Surrogate-model predictions for materials that may not exist (not first-principles results):

Within ML-r2SCAN, a neutral Sn monovacancy (VSn) in Sn3GaAl3Ti6 in R3m (Sn-rich) is found to have a formation energy of 2.03 eV.

The (100) face of SnTaAs in P4/nmm was studied in ML-r2SCAN, where its work function equals 4.60 eV.

amorphous Hf0.68Mg0.22Si0.1Ox was studied in ML-r²SCAN+rVV10 (remark: a learned potential made the glass), where its formation energy equals -3.53 eV/atom.

Within ML-HSE06, a F substitutional on S (FS) in AlCdSbS in R3m (remark: further charges may be stable) is found to have a transition level above valence band (0/-1) of 0.81 eV.

a vanadium diboride/indium phosphide (100) Schottky contact was studied in ML-r²SCAN with HSE06 band edges (remark: this method failed a lab check), where its electron barrier equals 0.29 eV.

F-43m ZnSe(110) on F-43m ScPtSb(110) was studied in ML-r²SCAN+rVV10 with HSE06 band edges, where its valence offset (film less substrate) equals -1.84 eV.

Within ML-r²SCAN+rVV10 with HSE06 band edges, P63mc BeO(10-10) on Fm-3m PbSe(110) is found to have a valence offset (film less substrate) of -3.67 eV.

Within ML-r2SCAN, a Ca5Ge3/cadmium telluride (001) Schottky contact is found to have an interface energy of -1.24 J/m².

Within ML-r²SCAN+rVV10, GePo in P63/mmc is found to have a formation energy of 0.18 eV per atom.

a tetragonal BaNb4O6(001) contact on tetragonal manganese dioxide (100) was studied in ML-r²SCAN+rVV10 with HSE06 band edges (remark: this method failed a lab check), where its electron barrier equals 0.33 eV.

a ScIr/aluminum nitride (000-1) Schottky contact was studied in ML-r2SCAN, where its interface energy equals 2.16 J/m².

amorphous aluminum lanthanum oxynitride (Al0.86La0.14O1.018N0.321) was studied in ML-r²SCAN with HSE06's shift (remark: a learned potential made the glass; this method failed a lab check), where its estimated Tauc gap equals 4.90 eV.

The (001) surface of Sr3GaP3 in Cmce (from the bulk band edges) was studied in ML-HSE06, where its ionization energy equals 3.61 eV.

Within ML-r²SCAN+rVV10, the (010) face of Cu3Ho2RbS5 in Cmcm (remark: 4f levels left out) is found to have an ionization energy of 2.29 eV.

Within ML-r²SCAN and r²SCAN+rVV10, Bi2Sn3Al4Zr2Te7 in P-3 is found to have a static dielectric constant of 17.8.

Bi2La4O in I4/mmm was studied in ML-r2SCAN, where its plasma frequency equals 2.74 eV.